Predictions of a model fitted to DFT for materials that may not exist:

With ML-r2SCAN meta-GGA, we obtain for the (10-17) surface of ScTi2Co9 (R-3m) an E$_{vac}$ − E$_F$ of 4.15 eV.

With ML-r²SCAN+rVV10, we obtain for a single Si ↔ Te site swap in HfSiTe (P4/nmm) (charge: 0) a formation energy of a pair of neighbouring anti-site defects of 2.98 eV.

With ML-HSE06 on a learned potential's paths, we obtain for Sr$_\text{i}$ diffusion in Sr$_2$Ca$_3$O$_5$ (Cmmm) (ion charge: 2, path: the easiest) a migration energy of 0.75 eV.

With ML-HSE06 hybrid DFT, we obtain for Na$_2$Ti(PS$_4$)$_2$ (P-3) a predicted band gap of 2.03 eV.

Calculations on As$_3$S$_2$O$_{12}$ (Pbcn) with ML-r2SCAN meta-GGA yield a B$_0$ of 56 GPa.

Calculations on KMg$_{16}$Zn$_{15}$Se$_{31}$I (Cm) with ML-HSEsol yield a predicted band gap of 2.78 eV.

With ML-r2SCAN meta-GGA, we obtain for Rb$_3$NbO$_4$ (Imm2) a ΔE$_f$ of -2.32 eV/atom.

Calculations on the (011) face of CoNi$_2$SeO$_6$ (Cmcm) with ML-r2SCAN meta-GGA yield a surface energy γ of 0.90 J/m².

Calculations on a largely disordered Y$_3$Ir electrode on a-Al$_2$O$_3$, interfacial oxygen 4.5 nm⁻² with ML-r2SCAN meta-GGA (remark: a learned potential made the glass) yield an unrelaxed W$_{sep}$ of 3.53 J/m².

With ML-HSE06 hybrid DFT, we obtain for Ni3Mn2V(PO4)6 (R3) a predicted band gap of 0.32 eV.

Calculations on a film of Fm-3m TiN(100) on R-3m RbPrSe$_2$(10-14) with ML-r²SCAN+rVV10 with HSE06 band edges (remark: this method failed a lab check; 4f levels left out) yield an E$_c$ − E$_F$ at the interface of 0.41 eV.

Calculations on the Al$_{0.6875}$Ga$_{0.3125}$As$_{0.375}$Sb$_{0.625}$–InAlP (In content 56.25%) heterointerface, pseudomorphic on GaAs(001) with ML-HSE06 with spin–orbit coupling (remark: this method failed a lab check) yield a CBO (In$_{0.5625}$Al$_{0.4375}$P relative to Al$_{0.6875}$Ga$_{0.3125}$As$_{0.375}$Sb$_{0.625}$) of 0.03 eV.

With ML-r²SCAN, quasi-harmonic to first order, we obtain for Fe$_3$AlSn$_2$ (P6/mmm) an average linear CTE at 300 K (r2SCAN) of 11.7 ×10⁻⁶ K⁻¹.

Calculations on BaPtBr$_6$ (R-3m) with ML-HSE06 hybrid DFT yield a predicted band gap of 1.81 eV.

Calculations on Ba2NbGa2Ni4Ge4 (Cmcm) with ML-r2SCAN meta-GGA (remark: without LO-TO splitting) yield an ω$_{max}$(Γ) of 287 cm-1.

Calculations on the Rh$_\text{Ga}$ defect in Ga$_2$O$_3$ (C2/m) (Δμ at the growth limit of lowest defect ΔH$_f$) with ML-r²SCAN with HSE06 band edges (remark: further charges may be stable) yield a defect formation energy with E$_F$ halfway between the VBM and CBM of 0.18 eV.

Calculations on melt-quenched amorphous Ge$_{27}$Sb$_{21}$S$_{52}$ with ML-r²SCAN+rVV10 (remark: a learned potential made the glass) yield a Young modulus of 25.4 GPa.

Calculations on a-Co$_{85}$Sr$_{15}$ with ML-r2SCAN meta-GGA (remark: a learned potential made the glass; the modulus is about 15% above a fully relaxed glass's) yield a Young modulus of 78 GPa.

Calculations on the (11-1) face of AgCuWF$_6$ (C2/c) (from the bulk band edges) with ML-r²SCAN+U yield an ionization potential (IP) of 5.58 eV.

Calculations on RbNi$_2$P$_2$ (Cmcm) with ML-r2SCAN meta-GGA yield a B$_0$ of 49.4 GPa.

With ML-r²SCAN+rVV10, we obtain for the GeSb$_2$O$_4$ bilayer (remark: this method failed a lab check) a W$_{sep}$ of 0.370 J/m².

With ML-r²SCAN with HSE06 band edges, we obtain for a ScH$_2$/Si(111) stack (remark: this method failed a lab check) an E$_c$ − E$_F$ at the interface of 0.23 eV.

Calculations on HfMo$_2$O$_6$ (P4$_2$/mnm) with ML-r2SCAN meta-GGA yield a predicted band gap of 0.00 eV.

With ML-r²SCAN+rVV10, we obtain for In$_4$ZrTiSe$_{10}$ (P1) (remark: without LO-TO splitting) an ω$_{max}$(Γ) of 276 cm-1.